{"formula": "orthorhombic Br2FLa2N", "sg": "Ibam", "xc": "ML-r²SCAN+rVV10 shifted to the HSE06 gap", "long-wavelength refractive index": 2.1}
{"formula": "Zr4Ti10Cu9N6", "sg": "P63/mmc", "xc": "ML-r2SCAN", "Debye temperature [K]": 515}
{"formula": "Ti10MnPd4Pt5", "sg": "P3m1", "xc": "ML-r2SCAN", "reflectance at 450 nm [%]": 48}
{"formula": "triclinic Co3Na3O24S4Se2", "sg": "P-1", "case": "(22-1) face", "xc": "ML-r²SCAN+U", "isotropic surface stress f (tensile positive) [N/m]": 0.4}
{"formula": "orthorhombic potassium copper germanide K3CuGe4", "sg": "Pmmn", "xc": "ML-r2SCAN", "predicted logarithmic volume derivative of the minimum direct bandgap [eV]": 0.4}
{"formula": "triclinic BaCO2", "sg": "P-1", "xc": "ML-r2SCAN", "predicted smallest valence-to-conduction band separation at the same k-point [eV]": 3.6}
{"formula": "tetragonal Bi3Cu2Ga2InTe8", "sg": "I-42m", "case": "T = 300 K", "xc": "ML-r²SCAN+rVV10", "median relaxation time of heat-carrying phonons [ps]": 16}
{"formula": "tetragonal P2S2Se2Sr", "sg": "I-4m2", "xc": "ML-r2SCAN", "r2SCAN band gap without spin-orbit coupling [eV]": 1.8}